Estimated by a model fitted to DFT

[ML-predicted HSE06] SrTiO3 (space group I4/mcm), Nb(i) in charge state +3, tetragonal: activation energy for migration = 2.34 eV
[estimated HSE06] cassiterite (SnO2), Sr on the Sn site beside a Mg atom occupying a Sn site: defect-pair binding energy for Mg_Sn(-2) + Sr_Sn(-2) → Mg_Sn–Sr_Sn(-4) = -1.51 eV
[surrogate HSE06] β-Ga2O3 (space group C2/m), nearest-neighbor pair of Sb in place of one Ga atom and a Mg_Ga substitution: binding energy for Mg_Ga(-1) + Sb_Ga(+2) → Mg_Ga–Sb_Ga(+1) = 0.91 eV
[ML-estimated r2SCAN] WS2 (space group P63/mmc), Cr on interstitial sites in the +3 charge state, bulk 2H: energy barrier for diffusion (excluding formation) = 1.28 eV
[ML-HSE06] monoclinic ZrO2, single As atom replacing Zr with the O monovacancy as its nearest neighbour: binding energy of the -1 complex = 1.63 eV
[estimated r2SCAN] bcc W, As_W with a neighbouring V_W: migration barrier = 2.13 eV
[estimated HSE06] monoclinic HfO2 (space group P21/c), Nb-on-Hf substitution and Fe substituting for Hf on neighbouring sites: binding energy (positive if they attract) (Fe_Hf(0) + Nb_Hf(+1) → Fe_Hf–Nb_Hf(+1)) = 0.09 eV
[surrogate HSE06] InGaZnO4 (space group P2/m), complex of an In_O substitution and substitutional S on the O sublattice, an ordered alloy: E_B (neutral) = 0.84 eV
[estimated HSE06] wurtzite BeO, N on O's site next to Si on O's site (remark: shallow levels aren't counted): thermodynamic charge transition level (0/-1) from the valence band = 4.36 eV
[surrogate HSE06] bixbyite In2O3 (space group Ia-3), As on O's site next to interstitial F: binding energy (positive if they attract) (Fermi level at mid-gap) = 1.79 eV
[ML-predicted HSE06] Si-I, nearest-neighbour pair of an extra F atom between lattice sites and the Mn_i defect (remark: shallow levels aren't counted): transition level above valence band (+2/+1) = 0.09 eV
[ML-estimated HSE06] bulk hexagonal BN, La on the B site paired with Si in place of one B atom: pair binding energy for a Fermi level at the valence band's top = -0.45 eV
[estimated HSE06] sinoite (Si2N2O), substitutional Fe on the Si sublattice paired with W on the Si site: binding energy at E_F = the conduction band's bottom = -1.41 eV
[ML-predicted HSE06] corundum (Al2O3), Ca at a site normally held by Al immediately neighbouring the Be_i defect (remark: shallow levels aren't counted): transition level above valence band (+2/+1) = 0.28 eV
[surrogate r2SCAN] diamond, Cd_int [+1]: diffusion barrier = 1.94 eV
[ML-predicted HSE06] 2H-MoS2 (space group P63/mmc), Y-on-Mo substitution directly beside Y on the Mo sublattice (remark: shallow levels aren't counted): energy of the -1/-2 transition above the valence band top = 0.39 eV
[ML-estimated HSE06] ZrSiO4 (space group I41/amd), P on O's site next to interstitial K: binding energy for P_O(+1) + K_i(+1) → P_O–K_i(+2) = 0.17 eV
[estimated HSE06] zinc-blende SiGe (space group F-43m), Zn_Ge-Li_i complex, an ordered alloy: pair binding energy for a Fermi level at the conduction band's bottom = 0.87 eV
[surrogate HSE06] fluorite CaF2, complex of Sn in place of one Ca atom and Y on the Ca site: binding energy of the pair in charge state -1 = 1.23 eV
[ML-HSE06] rutile GeO2, nearest-neighbour configuration of Zn substituting for Ge and a single Li atom replacing Ge (remark: shallow levels aren't counted): -1/-2 ionization level above the VBM = 1.54 eV
[ML-estimated HSE06] anatase TiO2 (space group I41/amd), N in place of one O atom next to a Cu_i interstitial (remark: shallow levels aren't counted): +8/+7 ionization level above the VBM = 1.21 eV
[surrogate HSE06] HfZrO4 (space group Pc), first-neighbour pair formed by one Sc atom in place of a host Hf atom and Y occupying one Hf site, an ordered alloy: binding energy of the pair in charge state +2 = 0.91 eV
[ML-estimated HSE06] α-quartz SiO2 (space group P3221), Li on Si's site next to interstitial F: complex binding energy for total charge -3 = -0.54 eV
[estimated r2SCAN] GaAs, F substituting As and migrating via a As vacancy with charge +3, zinc-blende: energy barrier for diffusion (excluding formation) = 2.37 eV